# Properties predicted by machine learning for materials that may not exist

According to ML-r2SCAN, Sc3Ti2N5 [I4/mmm, #139] has an estimated bandgap energy of 0.00 eV.

At the ML-HSE06 level, C14H15ClN2O2S [P-1, #2] shows an estimated bandgap energy of 3.86 eV.

According to ML-r2SCAN+rVV10, Cs2HgSe2 [C2/m, #12] has a formation enthalpy of -1.02 eV per atom.

According to ML-HSE06 + SOC, Hg0.0625Zn0.6875Cd0.25Se/Zn0.6875Mg0.3125Se0.5625Te0.4375 on Hg0.4375Cd0.5625S(001) (remark: this method failed a lab check) has a valence band step from the second layer to the first layer of -0.23 eV.

According to ML-r2SCAN, PdMn6Au5 [Immm, #71] has a plasma energy of 5.08 eV.

At the ML-r2SCAN+rVV10 with HSE06 band edges level, a film of Pm-3n Mo3Ga(110) on P-4m2 CdZnTe2(100) [zincblende (110)] (remark: this method failed a lab check) shows an electron Schottky barrier of 0.53 eV.

At the ML-r2SCAN+rVV10 with HSE06 band edges level, a native hafnium interstitial (Hf_i) in Hf3Sn2Se8 [C2/m, #12] (remark: further charges may be stable) shows an ε(0/+1) − Ev of 1.07 eV.

At the ML-BEEF-vdW, on RPBE's structures level, a (210)-oriented MgAl5O8 surface [F-43m, #216] shows an O adsorption energy (BEEF-vdW) of -0.99 eV.

At the ML-HSE06 level, an arsenic-on-bismuth antisite defect (As_Bi) in BiAsO4 [I4_1/amd, #141] (remark: further charges may be stable) shows an ε(-1/0) − Ev of 3.36 eV.

According to ML-r2SCAN with HSE06 band edges, an erbium dihydride contact on zinc oxide (000-1) (remark: this method failed a lab check; 4f levels left out) has an electron Schottky barrier of -0.01 eV.

According to ML-r2SCAN on a learned potential's paths, Co_i diffusion in Y2MgCo2 [P4/mbm, #127] (path: the easiest) has a diffusion barrier of 0.57 eV.

At the ML-r2SCAN level, a dilute Ge solute in Ti [P6_3/mmc, #194] shows a heat of solution ΔH_sol from the pure element of -1.35 eV.